Estimated by a model fitted to DFT

| Formula | Symmetry | System | Method | Migration barrier [eV] |
|---|---|---|---|---|
| SiC | P63mc | Mo migration by the vacancy mechanism, 4H, on C's site, paired with a vacancy of C, charge +2 | surrogate r2SCAN | 5.66 |